Estimates, from a fitted model

compound | ML-estimated melting temperature [kelvins]
BaNdO2(NO3): 1400
LaCd₃: 1100
PSeBr3: 380
S₃Se: 390
Zn5Bi8Ir2Au2: 780
MgTaSe2: 1700
cubic Ce₃Ga [Pm3̄m, No. 221]: 1100
Sb2Pd3S2: 990
Mo₂Se: 1700
CsSn2I5 [I4/mcm]: 640
Ag12As4S13: 760
RbRh2: 1200
GeCd₂: 710
LaMg₂PN₄: 1900
NaBi₂: 700
Sc₂IrS₅: 1700